Surrogate-model predictions

We ran ML-predicted r²SCAN+rVV10 on CuSbS2(001) covered by Ta2Ni(101) (remark: this method failed a lab check: work of separation) and found that its work of separation is 3.7 J m⁻².
We ran ML-predicted r²SCAN+rVV10 on TbZn(110) covered by Co2FeAl(110) and found that its work of separation is 3.2 J m⁻².
We ran ML-predicted r²SCAN+rVV10 on CdBr2(0001) covered by NiGe(101) (remark: this method failed a lab check: work of separation) and found that its work of separation is 0.3 J m⁻².
We ran ML-predicted r²SCAN+rVV10 on Pbca HfO2(001) on Fm-3m PbS(110) and found that its work of separation is 0.5 J m⁻².